crystal  symmetry  method  estimated band gap [eV]
Pt4LaBa  Aem2, no. 39  ML-HSE  0.00
Hf2CaSrC2Se2  R3m, no. 160  ML-HSE  0.25
MgCa3Sb2N6  C2/m, no. 12  ML-HSE  3.01
Sc8La4Te3Se15  P21/c, no. 14  ML-HSE  1.31
TlAg2SbS4  C222  ML-HSE  1.51
Na2ReBr6  Fm-3m  ML-HSE  2.46
Ni4CuCa3Sr3O15  R3, no. 146  ML-HSE  2.04
Cd(OH)F  R-3m  ML-HSE06+D3  3.77
Mg2Ag3P5O16  P2/c, no. 13  ML-GW (G0W0@r2SCAN)  5.69
In2Cu2Te3S  C2, no. 5  ML-GW (G0W0@r2SCAN)  0.62
Cs12WMo5O24  P1  ML-HSE  4.77
Cu15ZrY7As7O45  R-3, no. 148  ML-HSE  3.25